Machine-learning estimates, not calculations

## rutile SnO2 (P42/mnm), N on O's site next to interstitial H
estimated hybrid DFT (HSE06) results
association energy (positive = bound) for (N(O)-H(i))[+1] from N(O)[0] + H(i)[+1]: 0.11 eV

## beta-Ga2O3 (C2/m), Fe on Ga's site next to Sc on Ga's site
ML-hybrid DFT (HSE06) results
remark: shallow levels aren't counted
(−1/0) level's depth below the conduction band minimum: 0.44 eV

## baddeleyite (ZrO2), substitutional Mn impurity at the Zr site paired with a substitutional Sc impurity at the Zr site
estimated hybrid DFT (HSE06) results
remark: shallow levels aren't counted
(−2/−1) level relative to the valence band maximum: 2.16 eV

## diamond (C), C self-interstitial paired with an interstitial Mn atom
estimated hybrid DFT (HSE06) results
association energy (positive = bound) for E_F at the VBM: 2.47 eV

## monoclinic HfO2, substitutional I impurity at the O site paired with a Hf vacancy
surrogate hybrid DFT (HSE06) results
association energy (positive = bound) for neutral pair from neutral constituents: 8.47 eV

## corundum (Al2O3), interstitial C atom paired with an interstitial Cu atom
ML-estimated hybrid DFT (HSE06) results
remark: shallow levels aren't counted
(0/+1) level relative to the valence band maximum: 4.65 eV

## zinc-blende InP (F-43m), B on In's site next to Se on P's site
ML-predicted hybrid DFT (HSE06) results
association energy (positive = bound) for (B(In)-Se(P))[+1] from B(In)[0] + Se(P)[+1]: 0 eV

## 4H-SiC, substitutional Co impurity at the Si site paired with a substitutional Sb impurity at the C site
ML-estimated hybrid DFT (HSE06) results
remark: shallow levels aren't counted
(0/+1) level's depth below the conduction band minimum: 2.25 eV

## diamond-cubic Si (Fd-3m), Hf(i) migration, charge state +4
ML-predicted DFT (r2SCAN) results
migration barrier: 1.7 eV

## wurtzite GaN, substitutional B impurity at the Ga site paired with a substitutional Nb impurity at the Ga site
ML-predicted hybrid DFT (HSE06) results
association energy (positive = bound) for E_F at the CBM: 0.3 eV

## alpha-quartz SiO2 (P3221), F on O's site next to interstitial Cu
estimated hybrid DFT (HSE06) results
association energy (positive = bound) for neutral pair from neutral constituents: 4.15 eV

## zinc-blende SiGe (F-43m), Cu on Si's site next to F on Si's site, an ordered alloy
estimated hybrid DFT (HSE06) results
association energy (positive = bound) for (Cu(Si)-F(Si))[0] from Cu(Si)[−1] + F(Si)[+1]: 1.52 eV

## CaF2 (Fm-3m), Si on Ca's site next to interstitial F
ML-estimated hybrid DFT (HSE06) results
association energy (positive = bound) for neutral pair from neutral constituents: 5.01 eV

## zircon-type ZrSiO4, substitutional P impurity at the O site paired with a substitutional Sb impurity at the Zr site
ML-hybrid DFT (HSE06) results
association energy (positive = bound) for (P(O)-Sb(Zr))[+6] from P(O)[+5] + Sb(Zr)[+1]: -1.36 eV

## Si2N2O (Cmc2_1), substitutional As impurity at the N site paired with a substitutional Li impurity at the Si site
estimated hybrid DFT (HSE06) results
association energy (positive = bound) for E_F at the CBM: 0.12 eV

## alpha-quartz GeO2 (P3_121), substitutional Cu impurity at the Ge site paired with a substitutional Ga impurity at the O site
estimated hybrid DFT (HSE06) results
association energy (positive = bound) for Fermi level at the host's own trapped hole's level: 5.09 eV

## zincite (ZnO), substitutional Ge impurity at the Zn site paired with a substitutional Nb impurity at the Zn site
surrogate hybrid DFT (HSE06) results
remark: shallow levels aren't counted
(+1/+2) level relative to the valence band maximum: 2.08 eV

## molybdenite (MoS2) (P6_3/mmc), substitutional P impurity at the S site paired with a substitutional Se impurity at the S site
surrogate hybrid DFT (HSE06) results
association energy (positive = bound) for (P(S)-Se(S))[−1] from P(S)[−1] + Se(S)[0]: -0.04 eV

## wurtzite AlN (P6_3mc), substitutional Fe impurity at the Al site paired with an interstitial vanadium atom
ML-estimated hybrid DFT (HSE06) results
association energy (positive = bound) for (Fe(Al)-vanadium(i))[0] from Fe(Al)[−1] + vanadium(i)[+1]: 1.66 eV

## bixbyite In2O3 (Ia-3), Ca on In's site next to Ga on In's site
estimated hybrid DFT (HSE06) results
association energy (positive = bound) for E_F at midgap: 0.07 eV

## h-BN (P63/mmc), As on B's site next to Cd on B's site
ML-estimated hybrid DFT (HSE06) results
association energy (positive = bound) for (As(B)-Cd(B))[−1] from As(B)[0] + Cd(B)[−1]: 0.3 eV

## cubic BAs (F-43m), Ba on B's site next to Ta on B's site
surrogate hybrid DFT (HSE06) results
association energy (positive = bound) for neutral pair from neutral constituents: 1.06 eV

## sphalerite ZnTe, substitutional W impurity at the Zn site paired with a Zn vacancy
ML-estimated hybrid DFT (HSE06) results
remark: shallow levels aren't counted
(−1/0) level relative to the valence band maximum: 1.06 eV

## zinc-blende AlAs (F-43m), B on Al's site next to Sb on Al's site
ML-estimated hybrid DFT (HSE06) results
remark: shallow levels aren't counted
(+1/+2) level relative to the valence band maximum: 0.99 eV

## 2H-WS2 (P63/mmc), Ti on W's site next to interstitial H
ML-predicted hybrid DFT (HSE06) results
remark: shallow levels aren't counted
(−1/0) level relative to the valence band maximum: 0.12 eV

## ordered zinc-blende InGaAs2 (P-4m2), Cr(i) migration, charge state +2
surrogate DFT (r2SCAN) results
migration barrier: 0.64 eV

## hexagonal La2O3, substitutional C impurity at the La site paired with a substitutional P impurity at the La site
surrogate hybrid DFT (HSE06) results
remark: shallow levels aren't counted
(+3/+4) level relative to the valence band maximum: 0.47 eV

## zinc-blende GaP, substitutional Mo impurity at the Ga site paired with a substitutional Zn impurity at the Ga site
ML-estimated hybrid DFT (HSE06) results
remark: shallow levels aren't counted
(−2/−1) level relative to the valence band maximum: 2.13 eV

## cuprite Cu2O (Pn-3m), I(i) migration, charge state -1
ML-hybrid DFT (HSE06) results
migration barrier: 0.29 eV

## cubic CeO2, substitutional P impurity at the Ce site paired with a substitutional Si impurity at the Ce site
ML-predicted hybrid DFT (HSE06) results
remark: shallow levels aren't counted
(+2/+3) level relative to the valence band maximum: 0.5 eV